Crystal	Space group	Method	Predicted energy difference ΔE (absorption onset minus band gap) [eV]
C₁₆H₁₇ClN₄OS	P1̄	ML-r²SCAN+rVV10 shifted to the HSE06 gap	0.045
GaSc₃O₆	Cmc2₁	ML-r²SCAN shifted to the HSE06 gap	0.225
Se₁₄H₁₅O₂₂S₄Sc₃	P1̄	ML-r²SCAN+rVV10 shifted to the HSE06 gap	0.098
Ag₂CrF₈	C2	ML-r²SCAN+U shifted to the HSE06 gap	0.032